Estimated by a model fitted to DFT

crystal, method, remark, W_sep [J/m2]
P6/mmm BaAg5(10-10) on R-3m RbHoS2(10-14), ML-predicted r2SCAN+rVV10, this method failed a lab check: work of separation, 0.91
tetragonal TaTe₄ (100) on cubic SrHg (110), ML-predicted r2SCAN+rVV10, -, 1.23
tetragonal Mo₃B₂ (100) on hexagonal AuSn (101̄1), ML-predicted r2SCAN+rVV10, -, 3.36
cubic Mo₃Ge (110) on tetragonal Mo₃B₂ (201), ML-predicted r2SCAN+rVV10, -, 4.76
Pm-3m ZrIr3(111) on I4/mmm MoSi2(001), ML-predicted r2SCAN+rVV10, -, 4.4
rhombohedral KHoS₂ (101̄1) on cubic C (100), ML-predicted r2SCAN+rVV10, -, 1.17
Fm-3m VN(100) on Fm-3m CsF(100), ML-predicted r2SCAN+rVV10, this method failed a lab check: work of separation, 0.62
Fm-3m Al(100) on Pmn21 AgCu2PS4(010), ML-predicted r2SCAN+rVV10, this method failed a lab check: work of separation, 0.77
Pm-3m TiRe(110) on Fd-3m LaMg2(110), ML-predicted r2SCAN+rVV10, -, 3
AuCu3-type TmIn₃ (100) on cubic BAs (110), ML-predicted r2SCAN+rVV10, this method failed a lab check: work of separation, 1.64
α-Po (100) on hexagonal BN (0001), ML-predicted r2SCAN+rVV10, this method failed a lab check: work of separation, 0.42
L12 ScRh₃ (110) on rock-salt KF (100), ML-predicted r2SCAN+rVV10, this method failed a lab check: work of separation, 0.82